Estimated by a model fitted to DFT

Formula; Space group; Case; Method; Remark; Result
α-quartz SiO2; -; Al in place of one Si atom next to substitutional N on the O sublattice; ML-predicted HSE06; shallow levels aren't counted; -1/-2 charge-state transition energy above the VBM 5.37 eV
bulk 2H-WSe2; -; nearest-neighbour pair of an extra Fe atom between lattice sites and the Re_W substitutional defect; estimated HSE06; shallow levels aren't counted; position of the +2/+1 level above the VBM 0.35 eV
hexagonal BN; -; nearest-neighbour configuration of As at a site normally held by N and substitutional Br on the N site; surrogate HSE06; shallow levels aren't counted; location of ε(0/-1) above the valence band edge 5.23 eV
diamond cubic Si; Fd-3m; interstitial N next to interstitial Ni; ML-predicted HSE06; shallow levels aren't counted; 0/-1 level, VBM-referenced 0.76 eV
baddeleyite-type HfO2; -; Ba on the Hf site next to a Re_Hf substitution; ML-predicted HSE06; shallow levels aren't counted; location of ε(+2/+1) above the valence band edge 0.72 eV
wurtzite GaN; P63mc; vacancy of N next to a vacancy of N; ML-HSE06; shallow levels aren't counted; ε(+4/+2) above the valence band maximum 0.1 eV
hexagonal La2O3; -; C on La's site next to Fe on La's site; estimated HSE06; shallow levels aren't counted; -2/-4 ionization level above the VBM 4.15 eV
litharge-type SnO; -; C in place of one O atom next to a Si_O substitution; surrogate HSE06; shallow levels aren't counted; +1/0 charge-state transition energy above the VBM 0.51 eV